Estimates, from a fitted model

# ML-estimated energy gap [eV]; ML-estimated shear modulus [GPa]; ML-estimated atomic volume [Å^3]; ML-estimated Debye temperature Θ_D [K]
S5Sb2 | 1.91 13.3 24.7 207
Cs6CdSe4 | 2.72 6.5 41.9 115
Li4.4Ga0.6TeO6 | 4.73 57 9.18 571
CuCd3Se1.11S0.89Cl4 | 2.23 13.4 24.5 189
As5Cd4K3Si | 1.05 18.0 26.6 207
AgAlCd2S4 | 2.56 19.0 22.9 237
KLa2O6Ta | 4.62 45.8 15.63 338
N2NiS2Si2 | 2.08 43.8 14.57 423
Br3GaH9N3 | 4.66 8.7 13.46 238
Ca3H2Ho6O13 | 5.25 66 12.83 401
cubic Tb0.86Y0.14H3 (#225) | 2.42 52 9.88 439
OP2Zr2 | 0.79 61 17.21 404
GeS1.5Se0.5 | 2.84 11.3 25.8 201
InP0.8Sb0.2S4 | 3.03 13.1 24.5 222
ErNbS4 | 1.72 29.4 21.4 280
Cd0.13Zn0.87Te | 2.16 21.7 28.8 212
In4TePdO9 | 2.42 51 12.92 352
EuGaCl4 | 3.40 10.5 27.4 183
AlS | 2.64 21.3 20.9 323
F6MgRu | 2.32 25.3 12.71 349
C3N3NaZr | 4.07 14.0 16.50 280
BaEu2Sb2 | 0.81 21.8 38.0 182
InO | 1.75 28.6 17.51 274
CsPbBr1.86Cl1.14 | 2.53 7.9 37.4 130